Estimated by a model fitted to DFT

Compound & Method & Remark & Result \\
\hline
Zr₃AlN(001) grown on Ta₂Si(101) & ML-estimated r2SCAN+rVV10 & - & separation work 3.63 J/m2 \\
Fd-3m ZrMo2(111) on Fm-3m MgSe(100) & ML-estimated r2SCAN+rVV10 & this method failed a lab check: work of separation & separation work 1.79 J/m2 \\
Pm-3n W(100) on C2/m Nb2Se(001) & ML-estimated r2SCAN+rVV10 & - & separation work 2.84 J/m2 \\
Pm-3m BaSnO3(100) on I4/mmm Na2HgO2(001) & ML-estimated r2SCAN+rVV10 & - & separation work 0.97 J/m2 \\
Ga(001) grown on Mo₂N(100) & ML-estimated r2SCAN+rVV10 & - & separation work 2.53 J/m2 \\
P(010) grown on LaTaO₄(001) & ML-estimated r2SCAN+rVV10 & - & separation work 0.48 J/m2 \\
RuP₂(010) grown on Sr₃As₄(010) & ML-estimated r2SCAN+rVV10 & - & separation work 1.02 J/m2 \\
I41/amd ThCl4(101) on Fm-3m MgO(100) & ML-estimated r2SCAN+rVV10 & - & separation work 0.25 J/m2 \\
Ca₄P₂O(001) grown on SnF₃(100) & ML-estimated r2SCAN+rVV10 & - & separation work 1.32 J/m2 \\
interface between Cu(111) and SiC(101̄0) (4H structure) & ML-estimated r2SCAN+rVV10 & this method failed its lab check & ideal work of separation (W_sep) 2.86 J/m2 \\
PdCu₃(110) grown on YH₂(110) & ML-estimated r2SCAN+rVV10 & - & separation work 2.86 J/m2 \\
interface between Na(110) and Si-ended V₃Si(111) (A15 structure) & ML-estimated r2SCAN+rVV10 & this method has passed no lab check, and failed one on pairs that react & ideal work of separation (W_sep) 1.27 J/m2 \\